Estimates for ideal, clean interfaces

P63/mmc Ru(0001) on Fm-3m TiN(100) / ML-estimated r2SCAN+rVV10 / ideal work of separation (W_sep) 2.68 J/m^2
P4/mmm PdHg (101)/Cmcm Zr3AlN (001) / ML-estimated r2SCAN+rVV10 / ideal work of separation (W_sep) 2.84 J/m^2
Fd-3m YRh2(100) on C2/c BiVO4(010) / ML-estimated r2SCAN+rVV10 (remark: this method failed a lab check: work of separation) / ideal work of separation (W_sep) 2.16 J/m^2
Fm-3m CoSi2 (110)/P-31m Ta2N (0001) / ML-estimated r2SCAN+rVV10 / ideal work of separation (W_sep) 5.13 J/m^2
CrB-type TaB (101)/Hf (0001) interface / ML-estimated r2SCAN+rVV10 (remark: this method has passed no lab check, and failed one on pairs that react) / separation work 4.3 J/m^2
Pnnm InS(100) on F-43m NdPdBi(110) / ML-estimated r2SCAN+rVV10 / ideal work of separation (W_sep) 0.91 J/m^2
P6/mmm TaB2 (10-11)/P6/mmm YGa2 (10-11) / ML-estimated r2SCAN+rVV10 / ideal work of separation (W_sep) 2.16 J/m^2
Pm-3m SrMg(111) on P4/mmm TiAlN2(110) [rock salt (100)] / ML-estimated r2SCAN+rVV10 / ideal work of separation (W_sep) 0.99 J/m^2